Estimates, from a fitted model

For each compound: ML-estimated band gap [eV]; ML-estimated thermal conductivity [W/(m K)]; ML-estimated Young's modulus [gigapascals]
Ga2GeS6Sr [R3] | 3.22 1.0 59
Cu8BiP2S10 | 1.71 1.0 72
RbSnPSe4 | 1.94 0.68 22
SrLi4B1.7Al0.3O6 | 6.50 2.2 100
Ba0.86Sr0.14MoO4 | 4.42 3.1 70
Zn4.7GaSn0.3O7 | 3.08 11 130
Gd2SnSe5 | 0.83 0.9 76
NdCr0.4Ga0.6O3 | 3.11 3.1 220
Ca2SbN3 | 2.28 6.6 140
Ca3B2P4 | 1.81 4.3 79
SrSbO2N | 2.54 2.5 90
ZrSiTe4 | 0.76 1.2 44
Ba3Ho2(SbS4)4 [Pbcn, no. 60] | 2.07 0.74 45
Cs1.9In0.1PdBr4 | 1.88 0.61 13
Sc0.1TiAl1.9O5 [Cmcm, no. 63] | 3.95 6.0 270
Ti3In4O12 | 3.51 2.8 220
Ba5Ta2As2O15 | 4.28 1.6 110
Sr2B11H7O22 | 5.95 2.2 68
Sr2.7Ba0.3Co2Cl2O5 [I4/mmm, no. 139] | 1.74 2.1 100
TiTl2Ag2S4 | 1.86 0.41 34
CsErCl4 | 6.80 0.8 23
Cd0.99Al0.01Cr2Se3.95 | 1.26 3.0 70
CaO0.04S0.96 | 4.53 12 100
AgSn0.3Sb0.7Se2 | 0.75 0.36 47
Ag1.8GeIn2Li0.2Se6 | 1.58 0.71 40
Sr2Sc2O5 | 5.36 3.0 160
Br6Cs2NaV | 2.18 0.61 20
AlAs0.6P0.4 [P63mc, no. 186] | 2.22 28 110
Mg2SiSO3 | 6.16 4.3 150
Al0.97B0.03VSe2O8 | 2.82 2.3 80
CsCuNd2S4 [Cmcm] | 1.94 1.1 69
NaIn0.91Fe0.09O2 | 3.03 4.5 140